Calculated results with some random noise added

- ordered Hf₀.₅Zr₀.₅O₂ (Pc), V_Zr–Hᵢ pair, long-range-ordered alloy: approximate HSE06 (remark: the host may rearrange around v_Zr–H_i(+1); the host may rearrange around v_Zr–H_i(0)) transition level above valence band (+1/0) 1.53 eV
- cuprite Cu₂O (Pn3̄m), Asᵢ migration, q=-1: approximate r2SCAN (remark: The lowest form's or the saddle's largest moves, in the smaller cell and then in HSE06, add up to over 0.8 Å, so HSE06's value is less sure) migration barrier (in all three dimensions) 0.4 eV
- wurtzite AlN (P6₃mc), C_N–Hᵢ pair: approximate HSE06 (remark: C_N–H_i(+4) may not be converged) binding energy (positive if they attract) (C_N(+3) + H_i(+1) → C_N–H_i(+4)) 0.64 eV
- HfO2 (Pca21), Y on Hf's site next to Y on Hf's site: approximate HSE06 (remark: the host may rearrange around Y_Hf–Y_Hf(+1)) transition level above valence band (+1/0) 0.51 eV
- InGaZnO4 (P2/m), F on O's site next to Li on Zn's site, an ordered alloy: approximate HSE06 transition level above valence band (+2/+1) -0.24 eV
- fluorite-type NiSi₂ (Fm3̄m), vacancy-mediated cobalt diffusion on the nickel sublattice: approximate r2SCAN (remark: The final single points moved r2SCAN's barrier by +0.30 eV, so it depends on the k-points, or on which electronic state a run finds; In r2SCAN the search met a form with two or more host atoms on other elements' sites, 2.0 eV under the path's top; The r2SCAN search in 96 sites also met a path whose top is at only about 3.0 eV) migration barrier (in all three dimensions) 3.75 eV
- wurtzite GaN, Sc_Ga–Fᵢ pair: approximate HSE06 (remark: Sc_Ga–F_i(+1) can rearrange into a lower defect; Sc_Ga–F_i can rearrange into a lower defect; the host may rearrange around Sc_Ga–F_i(+1)) transition level above valence band (+1/-1) 0.21 eV
- alpha-quartz SiO2 (P3221), Mg on Si's site next to S on O's site: approximate HSE06 (remark: the host may rearrange around Mg_Si(0)) binding energy (positive if they attract) (Mg_Si(0) + S_O(0) → Mg_Si–S_O(0)) 3.76 eV
- ZrSiO₄ (I4₁/amd), P_Si–V_Zr pair: approximate HSE06 (remark: the host may rearrange around P_Si–v_Zr(+1); P_Si–v_Zr can rearrange into a lower defect; the host may rearrange around v_Zr(0)) binding energy (positive if they attract) (P_Si(+1) + v_Zr(0) → P_Si–v_Zr(+1)) 0.91 eV
- bixbyite In2O3 (Ia-3), Si on In's site next to Si on In's site: approximate HSE06 binding energy (positive if they attract) (Fermi level at the conduction band's bottom) 0.44 eV
- garnet Y₃Al₅O₁₂ (Ia3̄d), Coᵢ migration, q=0, unpaired electrons: 1: approximate r2SCAN migration barrier (in all three dimensions) 0.24 eV
- diamond cubic Si (Fd3̄m), N_Si–Cᵢ pair: approximate HSE06 binding energy (positive if they attract) (N_Si(0) + C_i(0) → N_Si–C_i(0)) 3.46 eV
- hexagonal BN (P6₃/mmc), Cᵢ migration, q=-2: approximate HSE06 migration barrier (within the (0 0 1) plane) 0.69 eV
- zinc-blende GaAs (F-43m), In on Ga's site next to interstitial H: approximate HSE06 binding energy (positive if they attract) (between neutral defects) 0.24 eV
- beta-SiC, B_C–B_Si pair: approximate HSE06 transition level above valence band (-1/-2) 1.63 eV
- monoclinic Ga₂O₃, Fe_Ga–N_O pair: approximate HSE06 (remark: the host may rearrange around Fe_Ga–N_O(+4); Fe_Ga–N_O(+4) may not be converged; Fe_Ga–N_O(+2) has rearranged away from the named sites; the host may rearrange around Fe_Ga–N_O(+2)) transition level above valence band (+4/+2) 1.04 eV
- anatase TiO2 (I41/amd), Al on Ti's site next to a vacancy of O: approximate HSE06 (remark: the host may rearrange around Al_Ti(+1)) binding energy (positive if they attract) (Fermi level at the host's own trapped hole's level) 0.28 eV
- Si₂N₂O (Cmc2₁), B_Si–P_Si pair: approximate HSE06 binding energy (positive if they attract) (B_Si(0) + P_Si(+1) → B_Si–P_Si(+1)) 0.44 eV
- molybdenite (MoS₂) (P6₃/mmc), Nb_Mo–Se_S pair: approximate HSE06 binding energy (positive if they attract) (Nb_Mo(-1) + Se_S(0) → Nb_Mo–Se_S(-1)) 0.05 eV
- β-Si₃N₄ (P6₃/m), O_N–V_N pair: approximate HSE06 (remark: O_N–v_N(-2) has rearranged away from the named sites; the host may rearrange around O_N(-1)) binding energy (positive if they attract) (O_N(-1) + v_N(-1) → O_N–v_N(-2)) 0.75 eV
- α-Ge, P_Ge–Si_Ge pair: approximate HSE06 binding energy (positive if they attract) (P_Ge(+1) + Si_Ge(0) → P_Ge–Si_Ge(+1)) -0.21 eV
- MgO (Fm3̄m), Hᵢ–Hᵢ pair: approximate HSE06 transition level above valence band (+2/0) 2.96 eV
- rhombohedral LaAlO3 (R-3c), Hf on Al's site next to a vacancy of Al: approximate HSE06 (remark: the host may rearrange around Hf_Al–v_Al(+2); the host may rearrange around Hf_Al–v_Al(+1)) transition level above valence band (+2/+1) 0.81 eV
- rutile GeO₂ (P4₂/mnm), interstitial vanadium diffusion, q=+3, unpaired electrons: 2: approximate r2SCAN migration barrier (along [0 0 1]) 0.97 eV
- HfSiO4 (I41/amd), Ti on Hf's site next to Y on Hf's site: approximate HSE06 transition level above valence band (+1/0) 0.72 eV
- θ-Al₂O₃ (C2/m), Wᵢ migration, q=+2, unpaired electrons: 2: approximate r2SCAN migration barrier (along [0 1 0]) 0.83 eV
- wurtzite ZnO (P6₃mc), Al_Zn–In_Zn pair: approximate HSE06 binding energy (positive if they attract) (Al_Zn(+1) + In_Zn(+1) → Al_Zn–In_Zn(+2)) -0.06 eV
- hexagonal La2O3 (P-3m1), Si on La's site next to Sr on La's site: approximate HSE06 transition level above valence band (+1/0) 0.97 eV
- cubic Sc₂O₃ (Ia3̄), Mg_Sc–Hᵢ pair: approximate HSE06 binding energy (positive if they attract) (between neutral defects) 5.01 eV
- bixbyite Y₂O₃ (Ia3̄), Heᵢ migration, q=0: approximate r2SCAN migration barrier (in all three dimensions) 0.86 eV
- cubic diamond (C), S_C–S_C pair: approximate HSE06 transition level above valence band (0/-1) 3.95 eV
- alpha-SnO, F_O–V_O pair: approximate HSE06 binding energy (positive if they attract) (F_O(+1) + v_O(+2) → F_O–v_O(+3)) 0.02 eV